barium gallate (space group Cc, No. 9), Ga monovacancy (VGa) by ML-r2SCAN with HSE06 band edges (remark: further charges may be stable) -> E(−1/0) - E$_{VBM}$ 2.0 eV
BaSr$_2$AlO$_4$F (space group I4/mcm, No. 140), Te on the F site (TeF) by ML-HSE06 (remark: further charges may be stable) -> E(−1/0) - E$_{VBM}$ 2.0 eV
Dy3CuGeSe7 (space group P63), Br on Se's site by ML-DD-RSH-CAM (remark: further charges may be stable; 4f levels left out) -> E(−1/0) - E$_{VBM}$ 1.9 eV
SrLi$_2$B$_{22}$H$_{22}$ (space group Fmm2, No. 42), H monovacancy (VH) by ML-HSE06 (remark: further charges may be stable) -> E(−1/0) - E$_{VBM}$ 4.7 eV
Cs$_2$GeO$_2$(OAu)$_2$·4H$_2$O (space group P$\bar{1}$, No. 2), Au monovacancy (VAu) by ML-r2SCAN+rVV10 with HSE06 band edges (remark: further charges may be stable) -> E(−1/0) - E$_{VBM}$ 1.3 eV
BaBe$_2$Se$_3$ (space group Cc, No. 9), Li on the Ba site (LiBa) by ML-r2SCAN+rVV10 with HSE06 band edges (remark: further charges may be stable) -> E(−1/0) - E$_{VBM}$ 0.3 eV
Ba$_3$NF$_3$ (space group P2$_1$/m, No. 11), Ir on the F site (IrF) by ML-HSE06 (remark: further charges may be stable) -> E(−1/0) - E$_{VBM}$ 1.1 eV
Mg$_2$SeS (space group I$\bar{4}$2d, No. 122), N on the S site (NS) by ML-r2SCAN+rVV10 with HSE06 band edges (remark: further charges may be stable) -> E(−1/0) - E$_{VBM}$ 1.1 eV
RbScSi2O6 (space group Cm), Sc on Si's site by ML-r2SCAN with HSE06 band edges (remark: further charges may be stable) -> E(−1/0) - E$_{VBM}$ 1.6 eV
Al$_5$C$_3$N (space group P6$_3$mc, No. 186), Si on the N site (SiN) by ML-r2SCAN with HSE06 band edges (remark: further charges may be stable) -> E(−1/0) - E$_{VBM}$ 0.4 eV
SrSnP$_2$ (space group P2$_1$/c, No. 14), native P interstitial (P$_{\mathrm{i}}$) by ML-r2SCAN with HSE06 band edges (remark: further charges may be stable) -> E(−1/0) - E$_{VBM}$ 0.9 eV
GaAlAs$_2$ (space group R3m, No. 160), Mg on the Ga site (MgGa) by ML-r2SCAN with HSE06 band edges (remark: further charges may be stable) -> E(−1/0) - E$_{VBM}$ 0.0 eV
Pb$_3$Hf$_2$S$_7$ (space group Cmc2$_1$, No. 36), N on the S site (NS) by ML-HSE06 (remark: further charges may be stable) -> E(−1/0) - E$_{VBM}$ 0.1 eV
Y$_3$Au$_3$Bi$_4$ (space group I$\bar{4}$3d, No. 220), Sn on the Bi site (SnBi) by ML-r2SCAN+rVV10 with HSE06 band edges (remark: further charges may be stable) -> E(−1/0) - E$_{VBM}$ 0.0 eV
GeB2S4 (space group Cccm), interstitial Ge by ML-r2SCAN+rVV10 with HSE06 band edges (remark: further charges may be stable) -> E(−1/0) - E$_{VBM}$ 1.9 eV
In5As3S3 (space group Pmm2), As on S's site by ML-HSE06 (remark: further charges may be stable) -> E(−1/0) - E$_{VBM}$ 0.4 eV
Al$_2$AsP (space group P$\bar{4}$m2, No. 115), C on the As site (CAs) by ML-r2SCAN with HSE06 band edges (remark: further charges may be stable) -> E(−1/0) - E$_{VBM}$ 0.1 eV
SrAgSeF (space group Amm2, No. 38), K on the Sr site (KSr) by ML-DD-RSH-CAM (remark: further charges may be stable) -> E(−1/0) - E$_{VBM}$ 0.1 eV
Mg$_3$CdSb$_8$ (space group C222, No. 21), Sb monovacancy (VSb) by ML-HSE06 (remark: further charges may be stable) -> E(−1/0) - E$_{VBM}$ 0.8 eV
Na5Y2Si4O13F (space group P21/m), F vacancy by ML-r2SCAN with HSE06 band edges (remark: further charges may be stable) -> E(−1/0) - E$_{VBM}$ 5.8 eV
Ga$_2$GeSe (space group I$\bar{4}$2d, No. 122), Ge monovacancy (VGe) by ML-r2SCAN with HSE06 band edges (remark: further charges may be stable) -> E(−1/0) - E$_{VBM}$ 0.6 eV
AgCaAsO4 (space group I-4), Ca on As's site by ML-r2SCAN with HSE06 band edges (remark: further charges may be stable) -> E(−1/0) - E$_{VBM}$ 1.6 eV
BaSr3F8 (space group Pm-3m), Li on Sr's site by ML-r2SCAN with HSE06 band edges (remark: further charges may be stable) -> E(−1/0) - E$_{VBM}$ 2.5 eV
Sr$_2$Ga$_2$As$_3$ (space group C2/m, No. 12), Se on the As site (SeAs) by ML-r2SCAN with HSE06 band edges (remark: further charges may be stable) -> E(−1/0) - E$_{VBM}$ 0.7 eV
RbI3 (space group Pnma), Se on I's site by ML-r2SCAN+rVV10 with HSE06 band edges (remark: further charges may be stable) -> E(−1/0) - E$_{VBM}$ 1.2 eV
palladium(IV) oxide (space group R3m, No. 160), Pd on the O site (PdO) by ML-HSE06 (remark: further charges may be stable) -> E(−1/0) - E$_{VBM}$ 1.6 eV
osmium sesquisilicide (space group Pbcn, No. 60), Al on the Si site (AlSi) by ML-r2SCAN with HSE06 band edges (remark: further charges may be stable) -> E(−1/0) - E$_{VBM}$ 0.0 eV
Cs$_2$WO$_2$Cl$_4$ (space group Imm2, No. 44), W on the Cs site (WCs) by ML-r2SCAN with HSE06 band edges (remark: further charges may be stable) -> E(−1/0) - E$_{VBM}$ 3.6 eV
Cs2HgSnTe4 (space group Pban), Hg on Sn's site by ML-HSE06 (remark: further charges may be stable) -> E(−1/0) - E$_{VBM}$ 0.6 eV
SeF4 (space group Fdd2), interstitial F by ML-HSE06 (remark: further charges may be stable) -> E(−1/0) - E$_{VBM}$ 2.4 eV
CdZnTe$_2$ (space group Cm, No. 8), Li on the Zn site (LiZn) by ML-r2SCAN+rVV10 with HSE06 band edges (remark: further charges may be stable) -> E(−1/0) - E$_{VBM}$ 0.0 eV
Ag2InAlTe4 (space group I-4), Sc on Al's site by ML-r2SCAN+rVV10 with HSE06 band edges (remark: further charges may be stable) -> E(−1/0) - E$_{VBM}$ 1.6 eV